CdLaPO [R3m], migration of the O interstitial, path: the easiest
functional: ML-r²SCAN+rVV10 on a learned potential's paths
Em: 0.87 eV

HfRhPd2 [P4/mmm], migration of the Rh vacancy, path: the easiest
functional: ML-r²SCAN on a learned potential's paths
Em: 2.09 eV